Estimates for ideal, clean interfaces

SrBi2O4 (100) with a cesium (110) overlayer
functional: ML-estimated r²SCAN+rVV10
remark: this method failed a lab check: work of separation
work of separation: 0.3 J/m²

gallium phosphide (110) with a rhombohedral copper aluminum oxide (01-12) overlayer
functional: ML-estimated r²SCAN+rVV10
work of separation: 0.4 J/m²

AgCu2PS4 (010) with a tantalum iridium telluride (001) overlayer
functional: ML-estimated r²SCAN+rVV10
remark: this method failed a lab check: work of separation
work of separation: 0.4 J/m²

praseodymium oxychloride (001) with a SRO (010) overlayer
functional: ML-estimated r²SCAN+rVV10
remark: this method failed a lab check: work of separation
work of separation: 0.9 J/m²

cubic cadmium selenide (111)A with an iron (110) overlayer
functional: ML-estimated r²SCAN+rVV10
remark: this method failed a lab check: work of separation
work of separation: 1.7 J/m²

gold (111)/germanium dioxide (110) (rutile structure) interface
functional: ML-estimated r²SCAN+rVV10
remark: this method failed a lab check: a work of adhesion's change between two substrates
work of separation: 0.6 J/m²

hafnium (0001) with a MnPd (101) overlayer
functional: ML-estimated r²SCAN+rVV10
work of separation: 4 J/m²

AuSn4 (110) with an IrGe (001) overlayer
functional: ML-estimated r²SCAN+rVV10
work of separation: 2 J/m²